a K$_{0.5}$Na$_{0.5}$NbO$_{3}$/BaHf$_{0.25}$Ti$_{0.75}$O$_{3}$ heterostructure grown on PbHfO$_{3}$(001) was studied in an ML model of a dielectric-dependent hybrid + spin-orbit coupling (remark: this method failed a lab check), where its valence band lineup (first layer measured from the second layer) equals 0.2 eV.
Within an ML model of a dielectric-dependent hybrid + spin-orbit coupling, LaAl0.75Sc0.25O3/SrTi0.25Ge0.75O3 on Ba0.5Pb0.5Sn0.5Ti0.5O3(001) (remark: this method failed a lab check) is found to have a valence band lineup (first layer measured from the second layer) of -0.2 eV.
Within an ML model of a dielectric-dependent hybrid + spin-orbit coupling, a β-In$_{0.25}$Ga$_{1.75}$O$_{3}$/β-Al$_{1.25}$In$_{0.25}$Ga$_{0.5}$O$_{3}$ heterostructure grown on β-Ga$_{2}$O$_{3}$(−201) (remark: this method failed a lab check) is found to have a valence band lineup (first layer measured from the second layer) of 0.3 eV.
Within an ML model of a dielectric-dependent hybrid + spin-orbit coupling, a LaGaO$_{3}$/YGaO$_{3}$ heterostructure grown on PbTiO$_{3}$(001) (remark: this method failed a lab check) is found to have a valence band lineup (first layer measured from the second layer) of 0.1 eV.
Within an ML model of a dielectric-dependent hybrid + spin-orbit coupling, a PbZr$_{0.25}$Sn$_{0.75}$O$_{3}$/YInO$_{3}$ heterostructure grown on BiScO$_{3}$(001) (remark: this method failed a lab check) is found to have a valence band lineup (first layer measured from the second layer) of 0.4 eV.
K0.5Ag0.5Nb0.75Sb0.25O3/LaLuO3 on Ba0.5Sr0.5ZrO3(001) was studied in an ML model of a dielectric-dependent hybrid + spin-orbit coupling (remark: this method failed a lab check), where its valence band lineup (first layer measured from the second layer) equals 0.0 eV.
Within an ML model of a dielectric-dependent hybrid + spin-orbit coupling, a LaGaO$_{3}$/BaSn$_{0.25}$Ti$_{0.75}$O$_{3}$ heterostructure grown on SrTiO$_{3}$(001) (remark: this method failed a lab check) is found to have a valence band lineup (first layer measured from the second layer) of -0.1 eV.
a PbHfO$_{3}$/Ba$_{0.5}$Ca$_{0.5}$Sn$_{0.75}$Ti$_{0.25}$O$_{3}$ heterostructure grown on Y$_{0.5}$Bi$_{0.5}$ScO$_{3}$(001) was studied in an ML model of a dielectric-dependent hybrid + spin-orbit coupling (remark: this method failed a lab check), where its valence band lineup (first layer measured from the second layer) equals 1.3 eV.